## amorphous As31Si10Se33S26
ML-r²SCAN+D3 results
remark: a learned potential made the glass
predicted Eg (without band tails): 2.0 eV

## melt-quenched amorphous Si14.9Y8Ta5.9Al5.9O65.3
ML-r2SCAN results
remark: a learned potential made the glass
predicted electronic band gap taking tail states into account: 4.1 eV

## melt-quenched amorphous Si23.6Ta4.7Ti4Mg4O49N14.6
ML-HSE06 results
remark: a learned potential made the glass
predicted electronic band gap taking tail states into account: 3.4 eV

## melt-quenched amorphous Al21.4Si15.5O63.1
ML-r2SCAN results
remark: a learned potential made the glass
predicted electronic band gap taking tail states into account: 4.5 eV